Surrogate-model predictions

When Pm-3m MgAg(100) on Fm-3m HfC(100) is calculated with ML-estimated r2SCAN+rVV10, the work of separation W_sep is 2.59 J/m^2.
We ran ML-estimated r2SCAN+rVV10 on rhombohedral cadmium chloride (0001) with a trigonal magnesium antimonide (0001) overlayer and found that its work of separation W_sep is 0.28 J/m^2.